Machine-learning estimates, not calculations

| Crystal | Theory | Interface separation energy [J/m2] |
|---|---|---|
| Pnma Sr2Sn(001) on P4/nmm LaCuOSe(100) | estimated r2SCAN+rVV10 | 1.3 |